Surrogate-model predictions

| crystal | functional | remark | ideal work of separation [J m⁻²] |
|---|---|---|---|
| Fm-3m NdTe(100) on P-6m2 TaN(10-10) | ML-predicted r2SCAN+rVV10 | - | 1.5 |
| cubic ZrB12(111)/cubic TiRu(110) interface | ML-predicted r2SCAN+rVV10 | - | 5.56 |
| monoclinic Sr2Ru3O10(10-1)/tetragonal Cu2CdSnS4(001) interface | ML-predicted r2SCAN+rVV10 | this method failed a lab check: work of separation | 0.79 |
| tetragonal WSi2(110)/L21 Co2FeAl(110) interface | ML-predicted r2SCAN+rVV10 | - | 4.21 |
| hexagonal Nb3Se4(10-10)/cubic NiAl(110) interface | ML-predicted r2SCAN+rVV10 | - | 1.43 |
| orthorhombic Pd2B(010)/cubic Ta3Al2C(100) interface | ML-predicted r2SCAN+rVV10 | - | 3.82 |
| orthorhombic La3TaO7(100)/orthorhombic K2Se3(010) interface | ML-predicted r2SCAN+rVV10 | - | 1.26 |
| tetragonal Zr3Te(101)/bct Pa(110) interface | ML-predicted r2SCAN+rVV10 | - | 2.85 |
| cubic YPt3(111)/cubic NbN(100) interface | ML-predicted r2SCAN+rVV10 | - | 2.5 |
| tetragonal NbTe4(111)/cubic ZrMo2(111) interface | ML-predicted r2SCAN+rVV10 | - | 3.14 |
| P4/mmm CuAu(101) on P42/mnm CrO2(100) | ML-predicted r2SCAN+rVV10 | - | 1.69 |
| orthorhombic Sc2S3(001)/cubic GeTe(110) interface | ML-predicted r2SCAN+rVV10 | - | 0.48 |